Sc₂TcO₅ [P1̄] | ML-HSE06 | estimated band gap 2.69 eV
ZnPtO₂ [Pmna] | ML-HSE06 | estimated band gap 1.99 eV